Ba2AgZn16 in R3m, #160 was studied in ML-DFT (r2SCAN), where its reflectance (dip in reflectance) equals 68.1 %.

Within ML-DFT (r2SCAN), MgTiFe3Ni7 in P-6m2 is found to have a reflectance (dip in reflectance) of 58.5 %.

NiPd2Cu3 in P4/mmm was studied in ML-DFT (r2SCAN), where its reflectance (dip in reflectance) equals 54.7 %.

Within ML-DFT (r2SCAN), BaPd3As in P4/nmm, #129 is found to have a reflectance (dip in reflectance) of 41.2 %.

Within ML-DFT (r2SCAN), Y2Ir4Si3Sn in P-4m2, #115 is found to have a reflectance (dip in reflectance) of 41.1 %.

Within ML-DFT (r2SCAN), BaRhIrGe2 in I-4m2 is found to have a reflectance (dip in reflectance) of 38.4 %.

LaPt7Sb2P2 in I4/mmm, #139 was studied in ML-DFT (r2SCAN), where its reflectance (dip in reflectance) equals 53.3 %.

Sc3In in P63/mmc was studied in ML-DFT (r2SCAN), where its reflectance (dip in reflectance) equals 39.5 %.

Ga3Sn2As2 in Immm, #71 was studied in ML-r2SCAN+rVV10, where its reflectance (dip in reflectance) equals 60.6 %.

Dy2Sc2Al4CoSi6 in C2/m, #12 was studied in ML-DFT (r2SCAN), where its reflectance (dip in reflectance) equals 46.8 %.

AgPdFe in Cmcm, #63 was studied in ML-DFT (r2SCAN), where its reflectance (dip in reflectance) equals 52.7 %.

Within ML-DFT (r2SCAN), Zr18Ta3W4C5 in P3m1, #156 is found to have a reflectance (dip in reflectance) of 48.1 %.

Hf2Zr2N3 in R-3m, #166 was studied in ML-DFT (r2SCAN), where its reflectance (dip in reflectance) equals 46.6 %.

Within ML-DFT (r2SCAN), ZnGa2Sn in Cmcm, #63 is found to have a reflectance (dip in reflectance) of 80.9 %.

Within ML-DFT (r2SCAN), La2NiIr3Ge4 in P-4m2 is found to have a reflectance (dip in reflectance) of 38.8 %.

Hf2Sc10Pd9Rh3 in Immm, #71 was studied in ML-DFT (r2SCAN), where its reflectance (dip in reflectance) equals 29.8 %.

CaHf2Ir2 in I4/mmm, #139 was studied in ML-DFT (r2SCAN), where its reflectance (dip in reflectance) equals 35.3 %.

Within ML-DFT (r2SCAN), Mn2Fe3SnRu2 in Fm-3m, #225 is found to have a reflectance (dip in reflectance) of 51.2 %.

Within ML-DFT (r2SCAN), Sc6IrSb2 in P-62m, #189 is found to have a reflectance (dip in reflectance) of 34.8 %.

Within ML-DFT (r2SCAN), LaFePdAl5 in Imm2 is found to have a reflectance (dip in reflectance) of 51.2 %.

TaRhPt2 in P4/mmm, #123 was studied in ML-DFT (r2SCAN), where its reflectance (dip in reflectance) equals 56.0 %.

Within ML-DFT (r2SCAN), BaPdIn4 in Cmcm, #63 is found to have a reflectance (dip in reflectance) of 57.3 %.

Within ML-DFT (r2SCAN), Sr3Ag3Sb2As in P-62m, #189 is found to have a reflectance (dip in reflectance) of 37.5 %.

Sr5Sc7AlGa4 in P2_1/m, #11 was studied in ML-DFT (r2SCAN), where its reflectance (dip in reflectance) equals 43.9 %.